Rough figures, taken from calculations and perturbed at random.

The predicted E(solute at interface) − E(solute in bulk Al$_{0.25}$Ga$_{0.75}$N) for the Bi-on-N substitutional defect at the interface of Al$_{0.25}$Ga$_{0.75}$N on (0001)-oriented GaN (2.85·10¹⁴ at./cm²), using approximate DFT-HSE06, is about -0.41 eV.
Note that the approximate DFT-r2SCAN E(solute at interface) − E(solute in bulk In$_{0.25}$Ga$_{0.75}$As) for Cd incorporated on Ga or In sites at the In$_{0.25}$Ga$_{0.75}$As/GaAs(001) heterojunction interface (0.78·10¹⁴ at./cm²) is 0.1 eV.
The approximate DFT-HSE06 result for the E(solute at interface) − E(solute in bulk GaN) of Zn incorporated on Al or Ga sites at the AlN/GaN(0001) heterojunction interface (2.85·10¹⁴ at./cm²) is -0.01 eV.
The approximate DFT-r2SCAN number for the E(solute at interface) − E(solute in bulk Al$_{0.25}$Ga$_{0.75}$N) of Sc in place of Al or Ga at the interface of Al0.25Ga0.75N on GaN(0001) (0.95×10¹⁴ per cm²) is 0.00 eV.
For a system consisting of the P-on-As substitutional defect at the interface of Al$_{0.25}$Ga$_{0.75}$As on (001)-oriented GaAs (0.78·10¹⁴ at./cm²), the approximate DFT-r2SCAN E(solute at interface) − E(solute in bulk Al$_{0.25}$Ga$_{0.75}$As) is -0.02 eV.
Here the E(solute at interface) − E(solute in bulk In$_{0.25}$Ga$_{0.75}$N) for F as an interstitial at the interface of In0.25Ga0.75N on GaN(0001) (2.85×10¹⁴ per cm²) is given by approximate DFT-HSE06 as about 0.0 eV.
Going by approximate DFT-HSE06, the E$_{seg}$ (from bulk Ge) for P in place of Ge or Si at the interface of Ge on Si(111) (1.95×10¹⁴ per cm²) should be -0.3 eV.
The table lists the approximate DFT-r2SCAN E$_{seg}$ (from bulk Ge) for Bi replacing Ge or Si at the interface between Ge and the Si(001) substrate (1.69·10¹⁴ at./cm²) as about -0.1 eV.
The table lists the approximate DFT-r2SCAN E(solute at interface) − E(solute in bulk Si$_{0.25}$Ge$_{0.75}$) for Sn in place of Ge or Si at the interface of Ge on Si0.25Ge0.75(001) (0.79×10¹⁴ per cm²) (remark: the alloy is an ordered stand-in) as about 0.0 eV.
[approximate DFT-r2SCAN] The E(solute at interface) − E(solute in bulk In$_{0.5}$Ga$_{0.5}$P) for the Te-on-P substitutional defect at the interface of In$_{0.5}$Al$_{0.5}$P on (001)-oriented In$_{0.5}$Ga$_{0.5}$P (0.78·10¹⁴ at./cm²) is 0.02 eV.
For S replacing Ge or Si at the interface between Ge and the Si(110) substrate (0.8·10¹⁴ at./cm²), the approximate DFT-r2SCAN E$_{seg}$ (from bulk Ge) is about 0.1 eV.
The approximate DFT-r2SCAN E$_{seg}$ (from bulk Ge) for C replacing Ge or Si at the interface between Ge and the Si(111) substrate (0.65·10¹⁴ at./cm²) is about -0.18 eV.
In approximate DFT-r2SCAN, the E(solute at interface) − E(solute in bulk Si$_{0.75}$Ge$_{0.25}$) associated with Na in an interfacial interstitial site of the Si$_{0.75}$Ge$_{0.25}$/Si(001) heterostructure (1.69·10¹⁴ at./cm²) (remark: the alloy is an ordered stand-in) is 0.03 eV.
Within approximate DFT-r2SCAN, the E(solute at interface) − E(solute in bulk GaN) for Fe incorporated on Al or Ga sites at the AlN/GaN(0001) heterojunction interface (2.85·10¹⁴ at./cm²) comes to about -0.07 eV.
